Estimated by a model fitted to DFT

With estimated HSE06, we obtain for the In-on-Al substitution as a nearest neighbour of Y at a site normally held by Al in α-Al2O3 in R-3c a binding energy for all-neutral constituents of 0.05 eV.
Calculations on Ru_int with charge +2 in rhombohedral LiTaO3 with ML-predicted HSE06 yield a migration barrier of 2.67 eV.
Calculations on a nearest-neighbor pair of interstitial H and substitutional Fe on the Al sublattice in wurtzite AlN with ML-predicted HSE06 yield an energy released by the reaction Fe_Al(0) + H_i(-1) → Fe_Al–H_i(-1) of 0.58 eV.
Calculations on Re occupying one Hf site immediately neighbouring a single Li interstitial in monoclinic HfO2 with ML-estimated HSE06 (remark: shallow levels aren't counted) yield a E(+4/+3) − E_VBM of 1.77 eV.
With estimated r2SCAN, we obtain for Br_int carrying total charge -1 in CdTe in F-43m (zinc-blende) a diffusion barrier of 0.85 eV.
With ML-estimated HSE06, we obtain for the Cl_O-Zn_Sc complex in bixbyite Sc2O3 a binding energy (positive if they attract) (Fermi level at the conduction band's bottom) of 1.3 eV.
With estimated HSE06, we obtain for interstitial H paired with an interstitial Na atom at nearest-neighbour distance in diamond cubic Si in Fd-3m (remark: shallow levels aren't counted) a transition level above valence band (+2/0) of 0.14 eV.
With ML-estimated HSE06, we obtain for a complex of C in place of one O atom and Fe in place of one Ga atom in β-Ga2O3 a stabilization energy of the pair in C_O(0) + Fe_Ga(0) → C_O–Fe_Ga(0) of 0.02 eV.
With ML-estimated HSE06, we obtain for a Pd_C substitution next to Te at a Si site in 4H-SiC (remark: shallow levels aren't counted) a transition level for +2/+1 relative to the VBM of 1 eV.
With ML-predicted r2SCAN, we obtain for Ta hopping via vacancies in In2O3 in Ia-3 (bixbyite, on In's site, paired with a vacancy of In, charge -3) an activation energy for migration of 2.86 eV.
With surrogate r2SCAN, we obtain for Fe_int [+2] in YF3 in Pnma (orthorhombic) a rate-limiting migration barrier of 1.52 eV.
With ML-HSE06, we obtain for the nearest-neighbour configuration of P at a site normally held by O and the K_Sn substitutional defect in litharge-type SnO (remark: shallow levels aren't counted) an energy of the +1/0 transition above the valence band top of 0.32 eV.
With ML-HSE06, we obtain for substitutional S on the O sublattice beside a Cl_O substitution in monoclinic ZrO2 a charge-conserving binding energy for Cl_O(+1) + S_O(0) → Cl_O–S_O(+1) of 0.35 eV.
Calculations on Si substituting for As and Ga substituting for As on neighbouring sites in zinc-blende AlAs with ML-HSE06 yield a Fermi-level-dependent binding energy at the conduction band's bottom of -0.68 eV.
Calculations on a complex of Al replacing a Zn atom and a Co atom at an interstitial site in wurtzite ZnO in P63mc with surrogate HSE06 yield a binding energy (positive if they attract) (Al_Zn(+1) + Co_i(+1) → Al_Zn–Co_i(+2)) of -0.7 eV.
With surrogate HSE06, we obtain for P on O's site next to Y on Hf's site in Hf0.5Zr0.5O2 in hafnia's polar orthorhombic form, with Hf and Zr in alternate (001) planes (remark: shallow levels aren't counted) a 0/-2 thermodynamic level (from VBM) of 2.89 eV.
With ML-estimated HSE06, we obtain for Al on the Ga sublattice next to Li substituting for Ga in CuAu-I ordered InGaAs2 in P-4m2 (an ordered alloy) a binding energy (positive if they attract) (between neutral defects) of 0.01 eV.
Calculations on gallium replacing a silicon atom next to selenium in place of one oxygen atom in α-quartz SiO2 in P3221 with ML-predicted HSE06 yield a binding energy of the +3 complex of 4.37 eV.
With estimated HSE06, we obtain for an extra, interstitial F atom paired with interstitial N in wurtzite GaN (remark: shallow levels aren't counted) an energy of the +2/+1 transition above the valence band top of 0.94 eV.
With ML-predicted HSE06, we obtain for Al on Sr's site next to As on O's site in tetragonal SrTiO3 a binding energy (positive if they attract) (Fermi level at the conduction band's bottom) of 0.75 eV.
Calculations on Ti at a site normally held by Zn directly beside Be at a site normally held by In in InGaZnO4 in P2/m (an ordered alloy) with ML-HSE06 yield a neutral complex dissociation energy of 2.99 eV.
Calculations on substitutional Al on the Si site in the first coordination shell of one La atom in place of a host Si atom in beta-Si3N4 in P63/m with estimated HSE06 yield a fixed-charge binding energy for Al_Si(-1) + La_Si(0) → Al_Si–La_Si(-1) of 0.25 eV.
With surrogate r2SCAN, we obtain for Mo(i), q = +2 in Cu2O (cuprite) an activation energy for migration of 0.83 eV.
With surrogate HSE06, we obtain for the 1NN complex of a single Co interstitial with Si at a site normally held by Ga in zinc-blende GaAs (remark: shallow levels aren't counted) a (+2/0) level measured from the valence band maximum of 1.26 eV.
Calculations on Ga on Ge's site next to interstitial K in zinc-blende SiGe (an ordered alloy) with ML-estimated HSE06 yield a binding energy of the 0 complex of 0.49 eV.
Calculations on interstitial As in the 0 charge state in MgO (rock-salt) with surrogate HSE06 yield a migration barrier of 0.66 eV.
Calculations on a Fe atom at an interstitial site next to a H atom at an interstitial site in α-BeO with ML-predicted HSE06 yield a stabilization energy of the pair in Fe_i(+1) + H_i(-1) → Fe_i–H_i(0) of 1.81 eV.
Calculations on the B vacancy immediately neighbouring substitutional Cu on the B site in cubic BN with ML-estimated HSE06 (remark: shallow levels aren't counted) yield a 0/-1 thermodynamic level (from VBM) of 1.56 eV.
With surrogate HSE06, we obtain for Ti occupying one Hf site adjacent to one Mn atom in place of a host Si atom in hafnon, HfSiO4 a complex binding energy, Mn_Si(+1) + Ti_Hf(0) → Mn_Si–Ti_Hf(+1) of 0.33 eV.
With ML-estimated HSE06, we obtain for a nearest-neighbor pair of a missing Ge atom and a Cd_Ge substitution in quartz-type GeO2 (remark: shallow levels aren't counted) a ε(0/-1) − E_V of 2.5 eV.
Calculations on interstitial H next to interstitial Na in diamond with ML-predicted HSE06 (remark: shallow levels aren't counted) yield a transition level below conduction band (+2/+1) of 4.9 eV.
Calculations on interstitial C, q = +4 in zircon, ZrSiO4 with ML-predicted HSE06 yield a diffusion barrier of 1.85 eV.